Estimates from a network trained on simulations for known or invented materials (not calculations)

Within ML-G0W0 with spin-orbit coupling, Ag₂CaPbS₄ [P6₃/mmc] is found to have an estimated energy gap of 0.44 eV.